Surrogate-model predictions

{"compound": "Na2O(110) covered by In(101)", "method": "ML-estimated r2SCAN+rVV10", "remark": "this method failed a lab check: a work of adhesion's change between two substrates", "work of separation W_sep [J/m²]": 1}
{"compound": "Pnnm CrB4(100) on Pm-3m TiIr3(100)", "method": "ML-estimated r2SCAN+rVV10", "work of separation W_sep [J/m²]": 6.1}
{"compound": "film of hexagonal NbN(10-10) on SnNb2O6(100)", "method": "ML-estimated r2SCAN+rVV10", "remark": "this method failed a lab check: work of separation", "work of separation W_sep [J/m²]": 0.4}
{"compound": "film of Cu2SnTe3(010) on TaNi2(112)", "method": "ML-estimated r2SCAN+rVV10", "work of separation W_sep [J/m²]": 2.4}
{"compound": "film of Sb(0001) on Fe2O3(0001)", "method": "ML-estimated r2SCAN+rVV10", "remark": "this method failed a lab check: work of separation", "work of separation W_sep [J/m²]": 0.8}
{"compound": "Pa-3 PdAs2(111) on I4/mcm KInTe2(100)", "method": "ML-estimated r2SCAN+rVV10", "remark": "this method failed a lab check: work of separation", "work of separation W_sep [J/m²]": 0.9}
{"compound": "film of WC(10-10) on K2PdCl6(111)", "method": "ML-estimated r2SCAN+rVV10", "remark": "this method failed a lab check: work of separation", "work of separation W_sep [J/m²]": 0.4}
{"compound": "film of Ti3Al(10-10) on ThNi2(0001)", "method": "ML-estimated r2SCAN+rVV10", "work of separation W_sep [J/m²]": 4.5}
{"compound": "film of ScB2(10-11) on Ni3P(110)", "method": "ML-estimated r2SCAN+rVV10", "work of separation W_sep [J/m²]": 3}
{"compound": "film of AuSn(10-11) on Au(100)", "method": "ML-estimated r2SCAN+rVV10", "work of separation W_sep [J/m²]": 1.9}
{"compound": "film of CoB(210) on AlGaAs2(100) [zincblende (110)]", "method": "ML-estimated r2SCAN+rVV10", "remark": "this method failed a lab check: work of separation", "work of separation W_sep [J/m²]": 1.9}
{"compound": "film of YPt3(100) on Ru(10-10)", "method": "ML-estimated r2SCAN+rVV10", "work of separation W_sep [J/m²]": 4.4}
{"compound": "film of tetragonal MoO2(100) on Sc5Si3(10-10)", "method": "ML-estimated r2SCAN+rVV10", "work of separation W_sep [J/m²]": 3.3}
{"compound": "F-43m BeS(110) on Fm-3m Xe(111)", "method": "ML-estimated r2SCAN+rVV10", "work of separation W_sep [J/m²]": 0.1}
{"compound": "I4/m Ti4O5(100) on P4/nmm ThOSe(001)", "method": "ML-estimated r2SCAN+rVV10", "remark": "this method failed a lab check: work of separation", "work of separation W_sep [J/m²]": 1.1}
{"compound": "film of Mo(111) on Y2BiO2(101)", "method": "ML-estimated r2SCAN+rVV10", "work of separation W_sep [J/m²]": 2.1}
{"compound": "film of Ti(0001) on Co2MnGe(100)", "method": "ML-estimated r2SCAN+rVV10", "work of separation W_sep [J/m²]": 5.5}
{"compound": "Li3PO4(010) covered by Al(001)", "method": "ML-estimated r2SCAN+rVV10", "remark": "this method failed a lab check: a work of adhesion's change between two substrates", "work of separation W_sep [J/m²]": 0.5}
{"compound": "film of Fe2B(211) on TiRe(100)", "method": "ML-estimated r2SCAN+rVV10", "work of separation W_sep [J/m²]": 4.8}
{"compound": "film of B13C2(01-15) on Ir(111)", "method": "ML-estimated r2SCAN+rVV10", "work of separation W_sep [J/m²]": 4.5}
{"compound": "P2/c MgWO4(010) on P3121 GeO2(10-10)", "method": "ML-estimated r2SCAN+rVV10", "work of separation W_sep [J/m²]": 1.5}
{"compound": "Fddd TiGe2(111) on P63/mmc BaAgSb(10-10)", "method": "ML-estimated r2SCAN+rVV10", "remark": "this method failed a lab check: work of separation", "work of separation W_sep [J/m²]": 1.1}
{"compound": "film of Zr3Si(110) on Ni3Sn4(100)", "method": "ML-estimated r2SCAN+rVV10", "work of separation W_sep [J/m²]": 3.5}
{"compound": "I4/mmm In(101) on R-3c Cr2O3(0001)", "method": "ML-estimated r2SCAN+rVV10", "remark": "this method failed a lab check: work of separation", "work of separation W_sep [J/m²]": 1.3}